Machine-learning estimates, not calculations

ML-r²SCAN+rVV10 gives a film of cubic MgAg(100) on cubic FeS<sub>2</sub>(100) (remark: this method failed a lab check: work of separation) a work of separation of 1.5 J/m². ML-r²SCAN+rVV10 gives a film of L12 PaIr<sub>3</sub>(111) on rhombohedral NiS(10-11) a work of separation of 2.97 J/m².